Estimated by a model fitted to DFT

Q: What does ML-estimated HSE06 give for Ba on Hf's site next to I on O's site in monoclinic HfO2 in P21/c?
A: The binding energy (positive if they attract) (Ba_Hf(0) + I_O(+1) → Ba_Hf–I_O(+1)) is 2.08 eV.

Q: What does ML-HSE06 give for a vacancy of O next to interstitial H in alpha-quartz SiO2 (remark: shallow levels aren't counted)?
A: The charge transition level (0/-1) below the conduction band minimum is 2.2 eV.

Task: estimate the estimated HSE06 result for the Ti_Hf-Zn_Hf complex in Hf0.5Zr0.5O2 in hafnia's polar orthorhombic form, with Hf and Zr in alternate (001) planes (remark: shallow levels aren't counted).
Answer: transition level above valence band (+1/0) 0.62 eV

Task: estimate the surrogate HSE06 result for a nearest-neighbor pair of a sulfur atom occupying a carbon site and a niobium atom occupying a carbon site in 4H-SiC.
Answer: binding energy (positive if they attract) (between neutral defects) 0.75 eV

Q: What does ML-HSE06 give for a complex of substitutional Bi on the Si sublattice and an extra, interstitial Cr atom in diamond cubic Si in Fd-3m (remark: shallow levels aren't counted)?
A: The ε(+2/+1) referenced to the valence band edge is 0.53 eV.

Q: What does ML-HSE06 give for the W-on-Ga substitution as a nearest neighbour of C on the Ga sublattice in wurtzite GaN (remark: shallow levels aren't counted)?
A: The position of the +4/+3 level above the VBM is 0.89 eV.

Task: estimate the ML-estimated HSE06 result for a Li_Al substitution next to Y on the Al site in alpha-Al2O3 in R-3c.
Answer: binding energy (positive if they attract) (Li_Al(0) + Y_Al(0) → Li_Al–Y_Al(0)) 0.74 eV

Q: What does surrogate HSE06 give for Te_i carrying total charge 0 in ZrO2 (tetragonal)?
A: The diffusion barrier is 1.03 eV.

Q: What does surrogate HSE06 give for the 1NN complex of substitutional As on the O site with the O vacancy in β-Ga2O3 in C2/m?
A: The binding energy of the complex formed via As_O(+3) + v_O(+2) → As_O–v_O(+5) is -1.04 eV.

Task: estimate the estimated HSE06 result for Fe substituting for Al adjacent to the Fe_Al substitutional defect in wurtzite AlN in P63mc.
Answer: defect-pair binding energy for Fe_Al(-1) + Fe_Al(0) → Fe_Al–Fe_Al(-1) 0.28 eV

Q: What does ML-predicted HSE06 give for substitutional Si on the Ga site immediately neighbouring Hf occupying one Ga site in zinc-blende GaAs?
A: The binding energy for all-neutral constituents is -0.22 eV.

Q: What does surrogate HSE06 give for the Be_In-Si_O complex in bixbyite In2O3 (remark: shallow levels aren't counted)?
A: The position of the +3/+1 level above the VBM is 2.33 eV.